Machine-learning estimates (not simulated directly):

| Crystal | Theory | Remark | Electron barrier [eV] |
|---|---|---|---|
| Ni2In3 on Si(110) | ML-r2SCAN with HSE06 band edges | this method failed a lab check | 0.56 |
| CuS2/Ga2AsSb (110) | ML-r2SCAN with HSE06 band edges | this method failed a lab check | 0.12 |
| RuAl/c-BN (001) | ML-r2SCAN with HSE06 band edges | this method failed a lab check | 3.30 |
| TiZn2 on BeTe(001) | ML-r2SCAN with HSE06 band edges | this method failed a lab check | 1.84 |
| LaS/AlGaSb2 (001) | ML-r2SCAN with HSE06 band edges | this method failed a lab check | 0.59 |
| YNi3/Si (100), with segregated Cl | ML-r2SCAN with HSE06 band edges | this method failed a lab check | 0.34 |
| Pd2B/c-BN (110) | ML-r2SCAN with HSE06 band edges | this method failed a lab check | 2.55 |
| CaBi2/AlGaAs2 (001) | ML-r2SCAN with HSE06 band edges | this method failed a lab check | 0.84 |
| YRh5 on InGaAs2(001) | ML-r2SCAN with HSE06 band edges | this method failed a lab check | -0.13 |
| YZn3/Ge (100) | ML-r2SCAN with HSE06 band edges | this method failed a lab check | 0.27 |
| Hf5Ga3 on AlGaAs2(001) | ML-r2SCAN with HSE06 band edges | this method failed a lab check | 0.80 |
| TaPt3/AlGaSb2 (001) | ML-r2SCAN with HSE06 band edges | this method failed a lab check | 0.53 |